Estimated by a model fitted to DFT

Crystal; Space group; Case; Theory; Remark; Result
ordered Hf0.5Zr0.5O2; Pc; complex of substitutional Sr on the Hf site and substitutional W on the Hf site, modeled as an ordered alloy; ML-estimated HSE06 hybrid DFT; shallow levels aren't counted; trap level Et − Ev (−1/0) 3.45 eV
alumina (Al2O3); C2/m; interstitial Sn (Sn_i) diffusion, θ-phase, q=+2; estimated r2SCAN meta-GGA; -; migration barrier 1.12 eV
aluminum nitride (AlN); -; complex of substitutional S on the N site and the Li interstitial; estimated HSE06 hybrid DFT; -; pairing energy for EF at the VBM (positive means attraction) -0.5 eV
beta-gallium oxide; -; complex of substitutional Mo on the Ga site and substitutional S on the O site; ML-HSE06 hybrid DFT; shallow levels aren't counted; trap level Et − Ev (+2/+3) 1.38 eV
2H-molybdenum disulfide; P6_3/mmc; complex of substitutional B on the Mo site and substitutional Cl on the S site; ML-estimated HSE06 hybrid DFT; -; pairing energy for B_Mo^-2 + Cl_S^0 ⇌ (B_Mo–Cl_S)^-2 (positive means attraction) 1.61 eV
gallium nitride (GaN); -; complex of substitutional F on the N site and the Cr interstitial; ML-HSE06 hybrid DFT; shallow levels aren't counted; trap level Et − Ev (+2/+3) 1.26 eV
silicon carbide (SiC); P6_3mc; W–vacancy pair moving on the C sublattice, 4H, q=0; ML-estimated HSE06 hybrid DFT; -; migration barrier 5 eV
monoclinic hafnium oxide; -; complex of substitutional Be on the Hf site and the O self-interstitial; estimated HSE06 hybrid DFT; shallow levels aren't counted; trap level Et − Ev (0/+1) 1.02 eV